In place of calculations or measurements, all entries below give a machine-learned model's estimate of what the named method would yield. Some random noise has been added.

Result for an interstitial C atom at the interface between Lu (hcp) and Si (100) (remark: an idealized interface), surrogate r²SCAN level, energy of segregation (dopant at the optimal interface site minus dopant in the semiconductor): about -2.0 eV.
Note that the surrogate r²SCAN minimum segregation energy (interface minus semiconductor interior, at the most favourable site) for an interstitial Mn atom at the interface between Ir and SiGe (110) (remark: an idealized interface) is -1.9 eV.
We consider interstitial Mn at the interface of SiGe (100) with an overlayer of amorphous Ti0.8B0.2O1.63N0.18 (remark: an idealized interface; a learned potential made the glass), for which the surrogate r²SCAN best-site segregation energy is -0.37 eV.
With exchange and correlation described by surrogate r²SCAN, the bulk-to-interface transfer energy (dopant energy at the best interface site minus that in the semiconductor) for CaSi on SiGe (100) with interstitial Au at the interface (remark: an idealized interface) is -2.24 eV.
We consider the Hf5Ge3/Si (100) heterointerface hosting the S interstitial (remark: an idealized interface), for which the surrogate r²SCAN interfacial dopant segregation energy is -2.52 eV.
System: the Pd_i defect at the junction of Pd and SiGe (110) (remark: an idealized interface); functional: surrogate r²SCAN; interfacial dopant segregation energy: -2.6 eV.
According to surrogate r²SCAN, the segregation energy (negative when the best interface site is more stable than a site inside the semiconductor) for a substitutional B atom where Nb meets Si (100) (remark: an idealized interface) equals -0.87 eV.
